Surrogate-model predictions

According to ML-r2SCAN+rVV10, Ga(010) on B-ended YB2(0001) (aluminium diboride structure) (remark: this method has passed no lab check, and failed one on pairs that react) has an interfacial cleavage energy of 3.22 J/m². According to ML-r2SCAN+rVV10, the Ca-terminated orthorhombic perovskite-structured CaZrO3 (010)–V (110) interface (remark: this method failed a lab check: a work of adhesion's change between two substrates) has an interfacial cleavage energy of 1.61 J/m². At the ML-r2SCAN+rVV10 level, CsAuCl3 (001) (I4/mmm) on an In2S3 (001) (I4_1/amd) substrate shows a work of separation (WoS) of 0.21 J/m². At the ML-r2SCAN+rVV10 level, Al(001) on MoN(10−11) (δ-MoN structure) (remark: this method has passed no lab check, and failed one on pairs that react) shows an interfacial cleavage energy of 3.07 J/m².